Machine-learning estimates, not calculations

We ran surrogate HSE06 on a germanium–chromium defect pair (Ge_Al–Crᵢ) in AlN (remark: shallow levels aren't counted) and found that its (+1/0) CTL above the VBM is 4.24 eV.
When O on As's site next to Zr on Ga's site in zinc-blende GaAs [F-43m] is calculated with surrogate HSE06, the complex binding energy for (O_As-Zr_Ga)⁰ from O_As⁻¹ + Zr_Ga⁺¹ (> 0 is attractive) is 1.18 eV.
When a calcium–germanium defect pair (Ca_Si–Ge_Si) in beta-Si₃N₄ is calculated with ML-estimated HSE06 (remark: shallow levels aren't counted), the (0/-1) CTL above the VBM is 1.33 eV.
When Mg on Ti's site next to P on Ti's site in rutile TiO2 [P42/mnm] is calculated with surrogate HSE06, the complex binding energy for Fermi level in the middle of the gap (> 0 is attractive) is 0.29 eV.